Crystal, Symmetry, Case, Theory, ω at 50% κph accumulation [1/cm]
La2In3Ga4B3P12, #115, 300 K, ML-r2SCAN+rVV10, 51.8